# Machine-learning estimates (not simulated directly)

When ordered Sr<sub>0.5</sub>Ca<sub>0.5</sub>As [P-62m] is calculated with ML-r2SCAN+rVV10, the θ<sub>D</sub> is 293 K.

We ran ML-r2SCAN meta-GGA on Nb<sub>5</sub>Al<sub>3</sub>Si<sub>2</sub>Ir<sub>8</sub> [Pm] and found that its optical reflectivity R at 550 nm is 53.2 %.

We ran ML-r2SCAN meta-GGA on ScNi2Zn2Sn [R-3m] and found that its lowest plasmon excitation energy is 14.1 eV.

When Sc6Ge2BiTe3 [C2/m] is calculated with ML-r2SCAN meta-GGA, the Debye temperature from the mean phonon frequency is 294 K.